Crystal, Space group, System, Method, Remark, Result
AgAuK4Sb2, C2/m, -, ML-r2SCAN+rVV10, -, electron effective mass m* 0.4 m_0
Te in Al at 650 K, -, -, ML-DFT-r2SCAN, -, GB segregation free energy -1.1 eV
TlBaPSe4, P21/m, at 300 K, ML-r2SCAN+rVV10, -, lattice thermal conductivity κ_pure of isotopically pure material 0.4 W/(m K)
BeLiSb, F-43m, (1 1 0) surface, ML-r2SCAN+rVV10, -, specific surface energy 0.8 J m⁻²
Cu2HgS3SeSi, Cm, 300 K, ML-DFT-r2SCAN, -, lattice thermal conductivity κ_pure of isotopically pure material 1.3 W/(m K)
"gold(111) (Fm-3m) deposited on barium fluoride (111) (Fm-3m), fit 2", -, -, ML-r2SCAN+rVV10, this method failed a lab check, work of separation per unit area 0.5 J m⁻²
Pm-3m LaCd(111) on I4/mmm TiH2(101), -, -, ML-r2SCAN+rVV10, this method failed a lab check, work of separation per unit area 1.7 J m⁻²
BN2Zr3, Cmcm, -, ML-DFT-r2SCAN, -, resistivity ρ at 300 K 32 μΩ-cm
YZn12/InGaAs2(001) Schottky contact, -, -, ML-DFT-r2SCAN, -, γ_int 0.5 J m⁻²
Hg dissolved in Au at 600 K, -, -, ML-DFT-r2SCAN, -, GB segregation free energy -0.3 eV
monolayer arsenene on TiSe2, -, -, ML-r2SCAN+rVV10 with HSE06 band edges, this method failed a lab check, electron barrier height 1.7 eV
film of titanium nitride (001) on alumina(0001) (corundum type), -, -, ML-r2SCAN+rVV10, this method failed a lab check, interface separation energy 1.1 J m⁻²
Zn(0001) on Al2SiO5(001) (andalusite structure), -, -, ML-r2SCAN+rVV10 with HSE06 band edges, -, electron barrier height 3.2 eV
As2Ge3Se6, R-3m, -, ML-r2SCAN+rVV10, -, electron effective mass m* 0.20 m_0
Bi3Cr13, C2/m, -, ML-DFT-r2SCAN, -, ωp 1.5 eV
P2WF8, P2/m, -, ML-r2SCAN+U, without LO-TO splitting, highest Γ-point phonon frequency 897 1/cm
amorphous SiO2/HfO2 with an oxide layer of 75% U and 25% Ac, -, -, ML-DFT-r2SCAN, a learned potential made the glass; this method failed a lab check; the HfO2 is largely crystalline, ΔVth -0.27 V
Ni2Ta3W, Fmm2, -, ML-DFT-r2SCAN, -, ωp 3.5 eV
SrAg5(10-10) (P6/mmm) contact on bismuth telluride (0001) (R-3m), -, -, ML-r2SCAN+rVV10 with HSE06 band edges, this method failed a lab check, electron barrier height -0.8 eV
amorphous Ti44Sr35Y11Si10 oxide, -, -, ML-DFT-r2SCAN, a learned potential made the glass, static dielectric constant ε0 16
Bi2NiPdO6, R3, -, ML-DFT-r2SCAN, -, ion-clamped dielectric constant 10
Pb-doped GeO2 glass (23 cation % Pb), -, -, ML-r2SCAN+rVV10, a learned potential made the glass, density 5.1 g/cm³
Mo3S8W, P-6m2, -, ML-GW (G0W0 from r2SCAN), -, predicted bandgap 1.3 eV
Ca4O7V3, R-3m, -, ML-r2SCAN+U, -, shear modulus G 97 GPa